Neural-network predictions for real and hypothetical materials (not calculations):

monoclinic Zn3Fr4F10 in C2/m, no. 12; ML-r2SCAN+U+rVV10; bulk modulus: 46.1 GPa
La2PtSi3 in P6/mmm, neutral La vacancy, La-rich; ML-r²SCAN; formation energy: 4.64 eV
amorphous Nb1O1.52N0.65 on GaN; ML-r2SCAN with hybrid band edges (remark: a learned potential made the glass; this method failed a lab check); electron barrier: 0.18 eV
trigonal ZrClSbSi in P-3m1, no. 164; ML-r²SCAN; plasma frequency: 1.75 eV
orthorhombic BiPb2LiO4 in Pmmn, no. 59; ML-r²SCAN (remark: without LO-TO splitting); highest zone-center phonon frequency: 631 cm⁻¹
BaSrTi2O6(100) [perovskite (110)]/ScVO4(101); ML-r2SCAN+rVV10 (remark: this method failed a lab check); work of separation: 1.19 J/m²
monoclinic Sn3Cu4Ca3P14 in P2/m, no. 10; ML-HSE; electronic permittivity: 11.6
CuSi3/HfO2 interface; ML-r²SCAN (remark: a learned potential made the glass; this method failed a lab check); effective work function: 3.74 eV
TmAl in Fm-3m; ML-r²SCAN; resistivity at 300 K: 20.5 μΩ cm
tetragonal AlMg2Ge2P5 in I-4, no. 82, substitutional molybdenum on the magnesium site (MoMg), under the most favorable growth conditions for the defect; ML-r2SCAN+rVV10 with HSE06 band edges (remark: further charges may be stable); formation energy with Fermi level in mid gap: 2.61 eV
K(110)/SrMoO4(001) (scheelite structure) stack; ML-r2SCAN+rVV10 with HSE06 band edges; electron barrier: 0.26 eV
KInOS in I212121; ML-HSE06 with spin-orbit coupling where it matters, over all directions; mean electron effective mass: 0.35 electron masses